Estimates, from a fitted model

The ML-estimated hardness H of YbZn2Bi2 is usually quoted as 4.88 gigapascals.